Surrogate-model predictions

We ran ML-HSE06 on a single N interstitial with the Mn-on-Al substitution as its nearest neighbour in wurtzite AlN (space group P63mc) and found that its binding energy for E_F pinned at the valence band's top is -0.98 eV.